Calculated results with some random noise added

| Compound | Symmetry | Case | Functional | Remark | Result |
|---|---|---|---|---|---|
| quartz (SiO2) | P3221 | C on Si's site next to Hf on Si's site | approximate HSE06 | C_Si–Hf_Si can rearrange into a lower defect | reaction energy gain for C_Si(+1) + Hf_Si(0) → C_Si–Hf_Si(+1) 1.03 eV |
| 3C-SiC | - | B on C's site next to a vacancy of C | approximate HSE06 | - | charge-conserving binding energy for B_C(-1) + v_C(0) → B_C–v_C(-1) 0.63 eV |
| α-Al2O3 | - | Ge substituting for Al and a vacancy on the O sublattice on neighbouring sites | approximate HSE06 | Ge_Al–v_O can rearrange into a lower defect | binding energy for E_F pinned at the valence band's top -1.09 eV |
| HfZrO4 | Pc | La on Hf's site next to Ti on Hf's site, an ordered alloy | approximate HSE06 | - | complex binding energy with E_F at the conduction band's bottom 0.13 eV |
| tungstenite (WS2) | P63/mmc | nearest-neighbour pair of O occupying one S site and Re at a site normally held by W | approximate HSE06 | the donor level of Re_W is probably too deep | stabilization energy of the pair in O_S(0) + Re_W(0) → O_S–Re_W(0) -1.01 eV |
| cubic Y2O3 | - | O_i defect directly beside the Si-on-Y substitution | approximate HSE06 | the host may rearrange around Si_Y–O_i(+3) | binding energy for Si_Y(+2) + O_i(+1) → Si_Y–O_i(+3) 0.81 eV |
| h-BN | P63/mmc | Mg_B-Mg_B pair | approximate HSE06 | Mg_B–Mg_B can rearrange into a lower defect | binding energy (positive if they attract) (Mg_B(-1) + Mg_B(-1) → Mg_B–Mg_B(-2)) 0.63 eV |
| monoclinic HfO2 | - | Y_Hf-Y_Hf complex | approximate HSE06 | - | charge-conserving binding energy for Y_Hf(0) + Y_Hf(0) → Y_Hf–Y_Hf(0) 0.33 eV |